Predictions of a model fitted to DFT for possibly hypothetical materials (not first-principles results):

With ML-DD-RSH-CAM with spin-orbit coupling, we obtain for hexagonal Ag<sub>2</sub>PSe<sub>3</sub> (silver hexaselenohypodiphosphate) in P-6 a predicted band gap of 1.80 eV.
With ML-HSE06+D3, we obtain for orthorhombic Cs<sub>6</sub>Hg<sub>5</sub>As<sub>4</sub>Se<sub>2</sub> in Ibam a predicted band gap of 1.66 eV.
With ML-HSE06, we obtain for tetragonal Na<sub>2</sub>AgP<sub>2</sub>O<sub>8</sub> in I4/mmm a predicted band gap of 1.89 eV.
With ML-HSE06, we obtain for orthorhombic Be<sub>2</sub>SnSiP<sub>4</sub> in Pmn2<sub>1</sub> a predicted band gap of 1.44 eV.
With ML-HSE06, we obtain for Cs2SrTe2 in Ibam a predicted band gap of 3.00 eV.
Calculations on trigonal K<sub>2</sub>ZrCl<sub>3</sub>F<sub>3</sub> in P-3 with ML-HSE06 yield a predicted band gap of 5.91 eV.
With ML-HSE06, we obtain for orthorhombic CaAlAsSe in Pca2<sub>1</sub> a predicted band gap of 2.43 eV.
With ML-HSE06, we obtain for tetragonal RbTe<sub>2</sub> in I-42d a predicted band gap of 1.22 eV.
Calculations on cubic (BrO)(AsF<sub>6</sub>) in Pa-3 with ML-HSE06 yield a predicted band gap of 4.52 eV.
Calculations on orthorhombic BiIrS in Pca2<sub>1</sub> with ML-HSE06 yield a predicted band gap of 1.26 eV.
Calculations on orthorhombic BiWO<sub>4</sub> in Pna2<sub>1</sub> with ML-HSE06 yield a predicted band gap of 0.52 eV.
Calculations on triclinic AlIn<sub>2</sub>Cu<sub>4</sub>SiSe<sub>4</sub>S<sub>4</sub> in P1 with ML-HSE06 with spin-orbit coupling yield a predicted band gap of 1.12 eV.
With ML-HSE06, we obtain for Ge14H6Rb2O18Tb2 in P-1 (remark: 4f levels left out) a predicted band gap of 3.55 eV.
With ML-HSE06, we obtain for tetragonal Mg<sub>7</sub>VO<sub>8</sub> in P4/nnc a predicted band gap of 3.10 eV.
With ML-HSE06, we obtain for orthorhombic Co<sub>5</sub>Mo<sub>2</sub>PtS<sub>14</sub> in Pmm2 a predicted band gap of 0.00 eV.
With ML-HSE06, we obtain for Rb2RuCl5F in I4mm, tetragonal a predicted band gap of 2.06 eV.
Calculations on monoclinic Sm<sub>7</sub>H<sub>5</sub>O<sub>2</sub>Cl in P2<sub>1</sub> with ML-HSE06 (remark: 4f levels left out) yield a predicted band gap of 0.00 eV.
With ML-HSE06, we obtain for monoclinic Cs<sub>2</sub>TlV<sub>3</sub>F<sub>12</sub> in C2/m a predicted band gap of 2.65 eV.
Calculations on tetragonal Sc<sub>3</sub>AsSe<sub>3</sub> in P4<sub>1</sub> with ML-HSE06 yield a predicted band gap of 0.68 eV.
With ML-HSE06+D3, we obtain for monoclinic MgCd<sub>2</sub>EuGe<sub>4</sub>N<sub>8</sub> in Pc a predicted band gap of 1.43 eV.
Calculations on tetragonal Be<sub>2</sub>Cd<sub>6</sub>PtS<sub>9</sub> in P4/mmm with ML-GW (G0W0 from r2SCAN) yield a predicted band gap of 1.13 eV.
With ML-HSE06, we obtain for orthorhombic Mg<sub>2</sub>CeMoTi<sub>2</sub>O<sub>10</sub> in Pmn2<sub>1</sub> a predicted band gap of 1.30 eV.
Calculations on trigonal BaLaThTe<sub>3</sub> in P3m1 with ML-GW (G0W0 from HSE06) yield a predicted band gap of 0.08 eV.
With ML-HSE06, we obtain for tetragonal Ra<sub>2</sub>LiRuO<sub>6</sub> in I4/mmm a predicted band gap of 0.98 eV.
With ML-DD-r2SCANH with spin-orbit coupling, we obtain for CaYGaO4 in I4mm a predicted band gap of 5.96 eV.
Calculations on Ba3Ti2Si3O12 in Ia-3d with ML-HSE06 yield a predicted band gap of 2.69 eV.
With ML-HSE06, we obtain for Sb2ICl2 in P-1 a predicted band gap of 1.29 eV.
Calculations on Sr4RuTaO8 in Cmmm with ML-HSE06 yield a predicted band gap of 1.99 eV.
With ML-HSE06, we obtain for rhombohedral Rb<sub>3</sub>AlAs<sub>2</sub>S<sub>9</sub> in R-3m a predicted band gap of 2.83 eV.
With ML-HSE06, we obtain for tetragonal Cr<sub>4</sub>Se<sub>2</sub>S<sub>2</sub>I<sub>2</sub>BrCl in I4 a predicted band gap of 1.38 eV.
Calculations on C4H6Mn2O6 in C2/c with ML-HSE06 yield a predicted band gap of 4.79 eV.
Calculations on rhombohedral Sr<sub>3</sub>In<sub>4</sub>O<sub>9</sub> in R32 with ML-GW (G0W0 from r2SCAN) yield a predicted band gap of 3.58 eV.